Rough figures, taken from calculations and perturbed at random

Crystal; Space group; System; Functional; Remark; Result
α-Al2O3; -; Zn on Al's site next to interstitial H; approximate HSE06; -; binding energy of the +2 complex 0.21 eV
HfZrO4; Pc; Mg_Hf-Ta_Hf pair, an ordered alloy; approximate HSE06; "some electrons of Mg_Hf–Ta_Hf(-5) may be the host's own; Mg_Hf–Ta_Hf(-5) may not be converged; some electrons of Ta_Hf(-3) may be the host's own"; complex binding energy for total charge -5 -0.35 eV
Si-I; -; first-neighbour pair formed by Au substituting for Si and a single In atom replacing Si; approximate HSE06; -; neutral complex dissociation energy 2.24 eV
hexagonal GaN; -; single As atom replacing N adjacent to the Fe_Ga substitutional defect; approximate HSE06; -; binding energy for As_N(0) + Fe_Ga(0) → As_N–Fe_Ga(0) 0.09 eV
monoclinic HfO2; -; C at an O site next to C in place of one O atom; approximate HSE06; a level of C_O–C_O may be missing; binding energy (positive if they attract) (between neutral defects) 5.27 eV
monoclinic ZrO2; -; Ta on the Zr site beside substitutional La on the Zr sublattice; approximate HSE06; -; pair binding energy at total charge +1 0.36 eV
3C-SiC; -; nitrogen replacing a carbon atom next to a P_Si substitution; approximate HSE06; -; complex binding energy, N_C(+1) + P_Si(+1) + 2 e⁻ → N_C–P_Si(0) -0.84 eV
quartz (SiO2); P3221; complex of F at an O site and F on the O site; approximate HSE06; the host may rearrange around F_O(0); neutral complex dissociation energy 3.51 eV
wurtzite AlN; P63mc; nearest-neighbor pair of a V_N vacancy and O on the N site; approximate HSE06; -; fixed-charge binding energy for O_N(-1) + v_N(-1) → O_N–v_N(-2) 1.84 eV